README: all listed values are machine-learned estimates of what the stated method would give and should not be cited as calculations or measurements. Some random noise has been added.

ML-estimated r²SCAN relaxed work of separation (impurity left on the energetically preferred surface) for a film of TiN(001) on MgO(110) with 12.1 atoms/nm² of H at the interface (remark: not checked against measurements): 0.3 J m⁻².
Modelling the Pb(111)/Sr-terminated SrVO3(001) interface after the addition of 4.1 F atoms per square nanometre (remark: not checked against measurements) with ML-estimated r²SCAN, one finds that the work of separation is about 0.1 J m⁻².
Based on ML-estimated r²SCAN, the relaxed work of separation (impurity left on the energetically preferred surface) for Zn(0001) on corundum-type Al2O3(0001) with N at an areal density of 11.5 nm^-2 where the two meet (remark: not checked against measurements) is estimated at about 1.0 J m⁻².
As for Ta(110) on YOF(0001) with a sheet density of 6.4e14 Mg atoms per cm² trapped beneath the film (remark: not checked against measurements), the interfacial work of separation with ML-estimated r²SCAN comes out at 0.87 J m⁻².
According to ML-estimated r²SCAN, the relaxed separation work (lower of the values for leaving the impurity on the film or on the substrate) for the Na(110)/SrF2(111) boundary decorated with 9.7 atoms/nm² of S (remark: not checked against measurements) equals 0.0 J m⁻².
Result for the W(110)/WSi2(101) junction incorporating 2.5e14 C atoms per square centimetre (remark: this method has passed no lab check, and failed one on pairs that react), ML-estimated r2SCAN+rVV10 level, work of separation (relaxed, with the impurity staying on whichever surface gives the lower energy): about 4.3 J m⁻².
For a system consisting of the interface between Cu(111) and B2O3(01-11) containing B at a dose of 9.0e14 cm^-2 (remark: this method failed a lab check: a work of adhesion's change between two substrates), the ML-estimated r2SCAN+rVV10 work of separation is 0.5 J m⁻².
Estimated impurity-modified work of separation for TeO2(101) covered first with 0.25 ML of C and then with Ag(111) (remark: not checked against measurements) (ML-estimated r²SCAN): 0.4 J m⁻².
In the ML-estimated r2SCAN+rVV10 description of Ag(111) deposited over 11.8 atoms/nm² of O on α-cristobalite-type SiO2(001) (remark: this method failed a lab check: a work of adhesion's change between two substrates), the film-substrate work of separation (including relaxation, with the impurity remaining on the surface where it is more stable) is 1.8 J m⁻².
Method: ML-estimated r2SCAN+rVV10; property: relaxed work of separation (cost per unit area of detaching the film, with the impurity on the more favourable face); structure: the Sc(0001)/VB(111) junction incorporating O at a dose of 1.3e15 cm^-2 (remark: this method has passed no lab check, and failed one on pairs that react); value: 2.6 J m⁻².
Note that the ML-estimated r2SCAN+rVV10 relaxed work of separation (impurity left on the energetically preferred surface) for the Sb(0001)/Mo-terminated Mo3Si(001) interface after the addition of a sheet density of 7.4e14 O atoms per cm² (remark: this method has passed no lab check, and failed one on pairs that react) is about 1.14 J m⁻².
Result for the interface between Fe(110) and TiN(001) containing H at 7.5 atoms per nm² (remark: not checked against measurements), ML-estimated r²SCAN level, work of separation: 1.4 J m⁻².
As for a film of Pt(111) on Ga-terminated Ti2GaC(0001) with 3.5 atoms of Si per square nanometre at the interface (remark: not checked against measurements), the film-substrate work of separation (including relaxation, with the impurity remaining on the surface where it is more stable) with ML-estimated r²SCAN comes out at 3.0 J m⁻².
In the ML-estimated r2SCAN+rVV10 description of Rh(001) bonded to bixbyite-type In2O3(110) with F at 0.42 monolayer coverage in between (remark: this method failed a lab check: a work of adhesion's change between two substrates), the work of separation is 1.5 J m⁻².
In the ML-estimated r2SCAN+rVV10 description of Pd(001) bonded to YOF(0001) with 8.9 S atoms per square nanometre in between (remark: this method failed a lab check: a work of adhesion's change between two substrates), the work of adhesion (energy per area to part the interface into relaxed surfaces, leaving the impurity where the energy is lower) is 0.33 J m⁻².
In the case of a film of Au(001) on V-terminated VB2(0001) with C at a dose of 6.5e14 cm^-2 at the interface (remark: this method has passed no lab check, and failed one on pairs that react), the work of separation (relaxed separated slabs minus the joined interface, per unit area, with the impurity on its preferred side) from ML-estimated r2SCAN+rVV10 is about 2.5 J m⁻².
